Surrogate-model predictions

silver(001) in contact with Nb-terminated Nb2AlC(0001) by estimated r²SCAN+rVV10 (remark: this method has passed no lab check, and failed one on pairs that react) -> work of separation 3.28 J/m²
cubic sodium chloride (110) with a titanium disilicide (021) [Cmcm] overlayer by estimated r²SCAN+rVV10 (remark: this method failed a lab check: work of separation) -> work of separation 0.29 J/m²
orthorhombic Ca3AsN(100) with a cubic HfRu(100) overlayer by estimated r²SCAN+rVV10 (remark: this method failed a lab check: work of separation) -> work of separation 1.78 J/m²
tetragonal Ba3In2O6(001) with a β-ThCl4(001) overlayer by estimated r²SCAN+rVV10 -> work of separation 0.77 J/m²
tetragonal strontium orthotitanate (001) with a tetragonal iron platinum (001) overlayer by estimated r²SCAN+rVV10 (remark: this method failed a lab check: work of separation) -> work of separation 0.72 J/m²
osmium(0001) in contact with divanadium carbide (111) by estimated r²SCAN+rVV10 (remark: this method has passed no lab check, and failed one on pairs that react) -> work of separation 4.76 J/m²
Fm-3m Co2MnSi(111) on P42/nmc Nb4O5(201) by estimated r²SCAN+rVV10 -> work of separation 2.8 J/m²
cubic indium phosphide (110) with a cubic potassium tantalate (110) overlayer by estimated r²SCAN+rVV10 -> work of separation 1.08 J/m²
orthorhombic CaAg(001) with a fcc rhodium(100) overlayer by estimated r²SCAN+rVV10 -> work of separation 3.29 J/m²
orthorhombic barium zinc oxysulfide (010) with an orthorhombic YGe3(010) overlayer by estimated r²SCAN+rVV10 (remark: this method failed a lab check: work of separation) -> work of separation 0.93 J/m²
anti-Ruddlesden–Popper Ca4Bi2O(001) with an orthorhombic potassium triselenide (010) overlayer by estimated r²SCAN+rVV10 -> work of separation 0.74 J/m²
zirconium(0001) in contact with baddeleyite-type zirconia(−111) by estimated r²SCAN+rVV10 (remark: this method failed a lab check: a work of adhesion's change between two substrates) -> work of separation 2.38 J/m²
β-Ta2N(11-2-1) with a hexagonal SrPd5(10-10) overlayer by estimated r²SCAN+rVV10 -> work of separation 4.36 J/m²
orthorhombic thallium iodide (111) with an orthorhombic indium(I) iodide (111) overlayer by estimated r²SCAN+rVV10 -> work of separation 0.37 J/m²
hexagonal NbAu2(10-10) with a trigonal Co2AlSi2(11-20) overlayer by estimated r²SCAN+rVV10 -> work of separation 4.1 J/m²
tetragonal AlInAs2(112) [zincblende (110)] with a bcc sodium(110) overlayer by estimated r²SCAN+rVV10 (remark: this method failed a lab check: work of separation) -> work of separation 1.02 J/m²
cubic zirconium dodecaboride (111) with a β-Ta2N(0001) overlayer by estimated r²SCAN+rVV10 -> work of separation 8.8 J/m²
CuAu(101) in contact with TiAl-terminated Ti3AlN(111) by estimated r²SCAN+rVV10 (remark: this method has passed no lab check, and failed one on pairs that react) -> work of separation 3.65 J/m²
Fm-3m CoSi2(111) on P63/mmc Ho(0001) by estimated r²SCAN+rVV10 -> work of separation 4.15 J/m²
Pm-3m ScPt3(111) on P6222 NbGe2(10-10) by estimated r²SCAN+rVV10 -> work of separation 3.2 J/m²
hexagonal gadolinium indate (10-10) with a cuprite cuprous oxide (110) overlayer by estimated r²SCAN+rVV10 -> work of separation 1.63 J/m²
orthorhombic ruthenium diantimonide (010) with a tetragonal Pd4Se(100) overlayer by estimated r²SCAN+rVV10 (remark: this method failed a lab check: work of separation) -> work of separation 2.69 J/m²
orthorhombic dicalcium germanide (011) with a cubic TiPtSn(110) overlayer by estimated r²SCAN+rVV10 -> work of separation 1.86 J/m²
rhombohedral magnesium cyanamide (01-12) with a tetragonal niobium phosphide (001) overlayer by estimated r²SCAN+rVV10 (remark: this method failed a lab check: work of separation) -> work of separation 1.7 J/m²
Cmce Ga(111) on Pm-3m LaSn3(111) by estimated r²SCAN+rVV10 -> work of separation 1.35 J/m²
cubic gallium arsenide (111)B with a cubic gallium phosphide (111)A overlayer by estimated r²SCAN+rVV10 -> work of separation 2.61 J/m²
tetragonal lanthanum oxyfluoride (100) with a tetragonal silver aluminum selenide (101) overlayer by estimated r²SCAN+rVV10 -> work of separation 1.01 J/m²
cubic gallium phosphide (110) with a hexagonal Hf5Ge3(10-10) overlayer by estimated r²SCAN+rVV10 (remark: this method failed a lab check: work of separation) -> work of separation 2.66 J/m²
orthorhombic Nb5B6(010) with an α-Pt2Si(100) overlayer by estimated r²SCAN+rVV10 -> work of separation 4.1 J/m²
cubic ZrRu(110) with a tetragonal Hf3Si2(111) overlayer by estimated r²SCAN+rVV10 -> work of separation 3.62 J/m²
tetragonal copper gallium diselenide (110) with an orthorhombic potassium peroxide (010) overlayer by estimated r²SCAN+rVV10 -> work of separation 0.42 J/m²
F-43m ZnS(110) on R-3m Sb2Te3(0001) by estimated r²SCAN+rVV10 -> work of separation 0.27 J/m²